This document contains no calculations or measurements, only machine-learned estimates of what each named method would give. Some random noise has been added.

According to surrogate HSE, the association energy (neutral defects, energy released on pairing) for Si replacing Te paired with Sb replacing Zn in zinc-blende ZnTe equals 2.9 eV.
Surrogate HSE | a Ti interstitial paired with La incorporated on the Si sublattice in ZrSiO$_{4}$ (I4$_{1}$/amd) | complex binding energy (positive means attraction) for neutral pair from neutral constituents | about 6.70 eV
This section concerns P on Sb's site next to interstitial Li in zinc-blende GaSb (F-43m), whose binding energy (positive if they attract) (between neutral defects) in surrogate HSE is 0.4 eV.
With surrogate HSE, the binding energy Eb (energy cost of separating the pair) for neutral defects for Ba on Al's site next to interstitial H in wurtzite AlN (P63mc) is 4.8 eV.
In this work, the complex binding energy (neutral defects, energy released on pairing) for a nickel interstitial defect complexed with a scandium interstitial defect (Ni_i–Sc_i) in 2H-aluminium nitride at the surrogate HSE level is 2.1 eV.
Checked the surrogate HSE binding energy Eb for neutral defects (positive means attraction) for a vacancy of La next to Fe on La's site in hexagonal La2O3 (P-3m1) and got about 1.0 eV.
The entry for the (P_O + C_i) complex in tetragonal SnO records the surrogate HSE binding energy (isolated defects minus complex) for neutral pair from neutral constituents as about 1.08 eV.
What does surrogate HSE give for the pair binding energy (neutral defects, energy cost of separating the pair) of silicon incorporated on the antimony sublattice complexed with a fluorine interstitial defect in gallium antimonide (GaSb)? about 0.9 eV.
We consider the nearest-neighbour pair of the Br-on-S substitution and an added Cl atom on top of the layer in single-layer WS2, for which the surrogate HSE binding energy (drop in energy from two distant neutral defects to one neutral pair) is about 2.1 eV.
The surrogate HSE number for the binding energy (positive if they attract) (between neutral defects) of the Ru_Al-Bᵢ complex in aluminium arsenide is about 2.7 eV.
Note that the surrogate HSE pair binding energy (isolated defects minus complex) for neutral pair from neutral constituents for F substituting for P paired with La substituting for Ga in GaP (gallium(III) phosphide) is about 2.2 eV.
Within surrogate HSE, the binding energy (positive if they attract) (between neutral defects) for an O_i-C_O pair in C-type Sc2O3 comes to about 3.4 eV.
The surrogate HSE binding energy (positive if they attract) (between neutral defects) for a pair made of Fe at an interstitial site and H at an interstitial site in zinc-blende CdTe (F-43m, no. 216) is 2.5 eV.
For reference, the surrogate HSE pair binding energy for neutral defects (energy cost of separating the pair) for a selenium-on-oxygen substitution paired with a silicon-on-tin substitution in rutile O2Sn is about 1.1 eV.
For the E_b (positive = bound) for neutral pair from neutral constituents for an As substitutional on Ti adjacent to a Pd interstitial defect in tetragonal SrTiO₃, the surrogate HSE value is about 1.19 eV.
For Si substituting for O neighboring interstitial Cr (Si(O)–Cr(i)) in B4 ZnO, the binding energy (positive if they attract) (between neutral defects) expected from surrogate HSE is 3.8 eV.
The entry for the La(Al)–Al(i) pair in alpha-aluminum oxide (R-3c) records the surrogate HSE pairing energy for neutral pair from neutral constituents (isolated defects minus complex) as 0.4 eV.
Surrogate HSE predicts the binding energy (positive if they attract) (between neutral defects) for the As–S complex (As<sub>O</sub>–S<sub>i</sub>) in HfSiO<sub>4</sub> (hafnium silicate) (I4<sub>1</sub>/amd) to be 2.9 eV.
